Estimates for ideal, clean interfaces

CuZn(110) on V2C(111) (ζ-Fe2N structure)
functional: surrogate r2SCAN+rVV10
remark: this method has passed no lab check, and failed one on pairs that react
work of separation: 3.07 J/m²

Cmcm SrSn(111) on R-3m Ti5Al2C3(0001)
functional: surrogate r2SCAN+rVV10
work of separation: 2.26 J/m²

film of Pnma Sb₂S₃(100) on Pm3̄m Sr₃BiN(100)
functional: surrogate r2SCAN+rVV10
work of separation: 1.04 J/m²

Pm-3m NbRh3(111) on P63/mmc WB2(0001)
functional: surrogate r2SCAN+rVV10
work of separation: 5.54 J/m²